Estimates, from a fitted model

# ML-estimated enthalpy of formation [eV/atom]; ML-estimated volume modulus [GPa]
europium(III) bromide = -2.03 23.8
Cu3AuSe2 = -0.16 75
TiSc2 = -0.08 67
intermetallic Nb5Sn3 = -0.27 150
copper magnesium tin selenide = -0.62 56
calcium tin selenide CaSnSe2 = -1.31 47.4
strontium zinc oxide Sr2ZnO3 = -2.65 99
potassium lithium bismuth chloride KLi2BiCl6 = -1.64 19.6
IrSe3 = -0.40 100
Sr3Mn2O7 = -2.65 138
AgHgAsS4 (Cmcm) = -0.17 33.6
ordered Te0.5Se2.5Bi (Aem2) = -0.23 31.1
Li3InN2 = -0.49 89
CsYTl3In3S8 = -1.01 30.3
LuMn2 = -0.15 91
Ag2SiS3 = -0.49 54
Mn3H2O7 = -1.67 123
intermetallic In2Ni = -0.20 94
intermetallic SrSn2 (P63/mmc) = -0.53 36.7
KB3O5 = -2.66 35.6
strontium bismuth sulfide Sr2Bi2S5 = -1.25 44.0
NaTiSi9Br6O5 = -1.30 19.5
O0.12Mn5.88N5.4 = -0.44 167
intermetallic Y5Eu24 = -0.06 13.1
TlCoF6 = -1.95 25.8
Eu2Ni2O10S3 = -2.01 82
intermetallic KMg = 0.04 10.0
silver manganese oxide AgMn2O4 = -1.59 147
silver oxide AgO2 = 0.08 79
rubidium ditungstate (P21/c) = -2.31 52
intermetallic GdCr (Pm-3m) = 0.02 54
intermetallic NdV2 (Pnma) = 0.07 75